Estimates for ideal, clean interfaces

C2/m Ga2O3(100) on Cmc21 Al4CO4(010) by ML-estimated r2SCAN+rVV10 → work of separation W_sep 0.89 J/m2